# Output of a DFT surrogate for real and hypothetical materials

| Formula | Method | Barrier height for holes going from the film to the substrate [eV] |
|---|---|---|
| tetragonal Zr3GeO8(101)/zinc-blende BeTe(110) | ML-r2SCAN+rVV10 with HSE06 band edges | -3.59 |
| rhombohedral IrF3(0001)/hexagonal Na3Sb(0001) | ML-r2SCAN+rVV10 with HSE06 band edges | -0.95 |
| Pnnm FeSe2(010) on Imma NiFe2O4(010) [spinel (110)], fit 2 | ML-r2SCAN+rVV10 with HSE06 band edges | 0.94 |
| tetragonal SnO(001)/tetragonal BaTiO3(110) | ML-r2SCAN+rVV10 with HSE06 band edges | 2.82 |
| monoclinic PbTi3O7(001)/rhombohedral CaMgC2O6(10-14) | ML-r2SCAN+rVV10 with HSE06 band edges | 1.36 |
| rhombohedral KYS2(10-14)/tetragonal CuInSe2(110), fit 2 | ML-r2SCAN+rVV10 with HSE06 band edges | -1.23 |
| orthorhombic Ag2O3(110)/orthorhombic Sr2Nb2O7(010) | ML-r2SCAN+rVV10 with HSE06 band edges | 0.38 |
| β-TeO3(0001)/cubic Si(110) | ML-r2SCAN+rVV10 with HSE06 band edges | -2.70 |
| ε-GaSe(0001)/tetragonal Ba2SnO4(001) | ML-r2SCAN+rVV10 with HSE06 band edges | -0.11 |
| cubic CaO(100)/rhombohedral NaTlO2(10-14) | ML-r2SCAN+rVV10 with HSE06 band edges | 0.23 |
| I-42d CdSnAs2(100) on Fm-3m CsF(100) | ML-r2SCAN+rVV10 with HSE06 band edges | 3.96 |
| hexagonal InN(10-10)/trigonal ZrS2(0001) | ML-r2SCAN+rVV10 with HSE06 band edges | 0.33 |